Surrogate-model predictions for known or invented materials (not calculations):

[an ML model of the study of a defect (r²SCAN, against HSE06's band edges)] CuBe2GaTe4 (I-42m), interstitial H (remark: further charges may be stable): defect's formation energy in mid-gap, under the growth that favours it = 1.87 eV
[an ML model of the study of a defect (r²SCAN, against HSE06's band edges)] MgCdSi2P4 (I-4, tetragonal), Ag interstitial (remark: further charges may be stable): defect's formation energy in mid-gap, under the growth that favours it = 1.63 eV
[ML-r²SCAN with HSE06 band edges] Ca2V3Ga4SbO18 (C2/m, monoclinic), O self-interstitial, Δμ at the growth limit of lowest defect ΔHf (remark: further charges may be stable): formation energy with Fermi level in mid gap = 2.54 eV
[an ML model of the study of a defect (r²SCAN, against HSE06's band edges)] Ca2CrRe2O12 (P2_1, monoclinic), Cu interstitial (remark: further charges may be stable): defect's formation energy in mid-gap, under the growth that favours it = 0.41 eV
[ML-r²SCAN with HSE06 band edges] Bi2W2O9 (Pbcn), W vacancy, in the growth that favours it most (remark: further charges may be stable): formation energy with Fermi level in mid gap = 6.00 eV
[ML-r²SCAN with HSE06 band edges] C7H3Cl2NO (P-1, triclinic), O vacancy, Δμ at the growth limit of lowest defect ΔHf (remark: further charges may be stable): formation energy with Fermi level in mid gap = 1.09 eV
[ML-r²SCAN+rVV10 with HSE06 band edges] Ba2Ra2SrCdTe6 (P2_1, monoclinic), K replacing Ba, Δμ at the growth limit of lowest defect ΔHf (remark: further charges may be stable): formation energy with Fermi level in mid gap = -0.06 eV
[ML-r²SCAN+rVV10 with HSE06 band edges] ReRhSi3 (Pbcn), interstitial Rh, in the growth that favours it most (remark: further charges may be stable): formation energy with Fermi level in mid gap = 2.64 eV
[ML-r²SCAN with HSE06 band edges] Sr6CaHf(BO3)6 (R-3, rhombohedral), La replacing Sr, Δμ at the growth limit of lowest defect ΔHf (remark: further charges may be stable): formation energy with Fermi level in mid gap = -0.62 eV
[ML-r²SCAN with HSE06 band edges] BaAu2P4 (Fddd, orthorhombic), N replacing P, Δμ at the growth limit of lowest defect ΔHf (remark: further charges may be stable): formation energy with Fermi level in mid gap = 1.88 eV
[ML-r²SCAN with HSE06 band edges] Ba2MgO3 (Immm, orthorhombic), Ba vacancy, Δμ at the growth limit of lowest defect ΔHf (remark: further charges may be stable): formation energy with Fermi level in mid gap = 0.74 eV
[ML-r²SCAN+rVV10 with HSE06 band edges] K2AuP (Cmcm, orthorhombic), Cu interstitial, Δμ at the growth limit of lowest defect ΔHf (remark: further charges may be stable): formation energy with Fermi level in mid gap = 1.25 eV
[ML-r²SCAN with HSE06 band edges] Sr2SiO4 (Pnma, orthorhombic), H interstitial, Δμ at the growth limit of lowest defect ΔHf (remark: further charges may be stable): formation energy with Fermi level in mid gap = 1.03 eV
[ML-r²SCAN with HSE06 band edges] Bi3AsO7 (P-1), Nd on Bi's site, in the growth that favours it most (remark: further charges may be stable): formation energy with Fermi level in mid gap = 0.23 eV
[ML-r²SCAN with HSE06 band edges] SrCa2MgSi2O8 (P-3, trigonal), Ca vacancy, Δμ at the growth limit of lowest defect ΔHf (remark: further charges may be stable): formation energy with Fermi level in mid gap = -0.28 eV
[ML-r²SCAN+rVV10 with HSE06 band edges] Cr2VSe4 (C2/m, monoclinic), N interstitial, Δμ at the growth limit of lowest defect ΔHf (remark: further charges may be stable): formation energy with Fermi level in mid gap = 3.18 eV
[an ML model of the study of a defect (r²SCAN, against HSE06's band edges, with one trapped carrier's self-interaction removed)] Sc2Se3 (Fddd, orthorhombic), F replacing Se (remark: further charges may be stable): defect's formation energy in mid-gap, under the growth that favours it = 0.47 eV
[ML-r²SCAN with HSE06 band edges] MgGeO3 (Pbca), Fe on Ge's site, in the growth that favours it most (remark: further charges may be stable): formation energy with Fermi level in mid gap = 1.20 eV
[ML-r²SCAN with HSE06 band edges] Ge4Bi8Te5S15 (C2, monoclinic), Ge self-interstitial, Δμ at the growth limit of lowest defect ΔHf (remark: further charges may be stable): formation energy with Fermi level in mid gap = 0.61 eV
[an ML model of the study of a defect (r²SCAN, against HSE06's band edges)] MgZnSi2As4 (I-4, tetragonal), Li replacing Mg (remark: further charges may be stable): defect's formation energy in mid-gap, under the growth that favours it = 0.19 eV
[ML-r²SCAN with HSE06 band edges] Zn7P10 (Fdd2), O on P's site, in the growth that favours it most (remark: further charges may be stable): formation energy with Fermi level in mid gap = 1.68 eV
[ML-r²SCAN with HSE06 band edges] LaYO3 (Pnma, orthorhombic), F replacing O, Δμ at the growth limit of lowest defect ΔHf (remark: further charges may be stable): formation energy with Fermi level in mid gap = -0.75 eV
[ML-r²SCAN+rVV10 with HSE06 band edges] AgInGeO4 (I-4, tetragonal), Ag-on-In antisite defect, Δμ at the growth limit of lowest defect ΔHf (remark: further charges may be stable): formation energy with Fermi level in mid gap = 2.05 eV
[an ML model of the study of a defect (r²SCAN+rVV10, against HSE06's band edges)] Pb2Ti3O8 (C2/m, monoclinic), Nb replacing Ti (remark: further charges may be stable): defect's formation energy in mid-gap, under the growth that favours it = 0.32 eV